Surrogate-model predictions

With ML-estimated r²SCAN+rVV10, we obtain for NbPd3(001)/Os(0001) an ideal work of separation of 5.55 J m-2.
Calculations on Hf3Ge2(100)/BaS(100) with ML-estimated r²SCAN+rVV10 (remark: this method failed a lab check: work of separation) yield an ideal work of separation of 1.1 J m-2.
Calculations on Ti3SiC2(0001)/Rb2S(111) with ML-estimated r²SCAN+rVV10 (remark: this method failed a lab check: work of separation) yield an ideal work of separation of 0.68 J m-2.
With ML-estimated r²SCAN+rVV10, we obtain for Be2C(111)/BaSb2O6(10-11) an ideal work of separation of 1.34 J m-2.
Calculations on ThNi2(0001)/HoMg(110) with ML-estimated r²SCAN+rVV10 yield an ideal work of separation of 3.23 J m-2.
With ML-estimated r²SCAN+rVV10, we obtain for Ta3B2(110)/KAuO2(001) (remark: this method failed a lab check: work of separation) an ideal work of separation of 0.44 J m-2.
Calculations on IrO2(101)/Li3Sb(111) with ML-estimated r²SCAN+rVV10 (remark: this method failed a lab check: work of separation) yield an ideal work of separation of 1.81 J m-2.
With ML-estimated r²SCAN+rVV10, we obtain for GaAs(110)/V2MoO8(010) an ideal work of separation of 0.92 J m-2.
Calculations on LiF(100)/SnO(001) with ML-estimated r²SCAN+rVV10 yield an ideal work of separation of 0.21 J m-2.
Calculations on NdZn(111)/Ti3SiC2(0001) with ML-estimated r²SCAN+rVV10 yield an ideal work of separation of 3.54 J m-2.
Calculations on Nb2AlC(10-10)/TaAs(103) with ML-estimated r²SCAN+rVV10 yield an ideal work of separation of 1.85 J m-2.
With ML-estimated r²SCAN+rVV10, we obtain for Ru7B3(0001)/Li2Se(111) (remark: this method failed a lab check: work of separation) an ideal work of separation of 1.55 J m-2.
Calculations on the NiAl(110)/Y2Si2O7(110) interface with ML-estimated r²SCAN+rVV10 (remark: this method failed a lab check: a work of adhesion's change between two substrates) yield an ideal work of separation of 0.98 J m-2.
Calculations on Dy(10-10)/Ti3AlC(110) with ML-estimated r²SCAN+rVV10 yield an ideal work of separation of 3.17 J m-2.
Calculations on cubic TaN(100)/CuBS2(103) with ML-estimated r²SCAN+rVV10 (remark: this method failed a lab check: work of separation) yield an ideal work of separation of 1.06 J m-2.
With ML-estimated r²SCAN+rVV10, we obtain for Pm-3m YPt3(110) on Pm-3n Mo3Si(110) an ideal work of separation of 5.46 J m-2.
With ML-estimated r²SCAN+rVV10, we obtain for ErAs(100)/CsH(100) (remark: this method failed a lab check: work of separation) an ideal work of separation of 0.38 J m-2.
With ML-estimated r²SCAN+rVV10, we obtain for TaMoN(001)/VN(100) an ideal work of separation of 1.45 J m-2.
With ML-estimated r²SCAN+rVV10, we obtain for NiCl2(0001)/CaF2(110) an ideal work of separation of 0.24 J m-2.
Calculations on ZrRu(100)/Cu15Si4(100) with ML-estimated r²SCAN+rVV10 yield an ideal work of separation of 4.07 J m-2.
Calculations on Pm-3m YB6(110) on F-43m InP(110) with ML-estimated r²SCAN+rVV10 (remark: this method failed a lab check: work of separation) yield an ideal work of separation of 1.63 J m-2.
With ML-estimated r²SCAN+rVV10, we obtain for RhTe(10-10)/Ni3Se2(10-11) an ideal work of separation of 0.56 J m-2.
Calculations on the Sr(111)/Mg-terminated KMgF3(001) interface with ML-estimated r²SCAN+rVV10 (remark: this method failed a lab check: a work of adhesion's change between two substrates) yield an ideal work of separation of 0.41 J m-2.
With ML-estimated r²SCAN+rVV10, we obtain for Zr(0001) on Nb2O5(100) (B-type pentoxide structure) (remark: this method failed a lab check: a work of adhesion's change between two substrates) an ideal work of separation of 4.26 J m-2.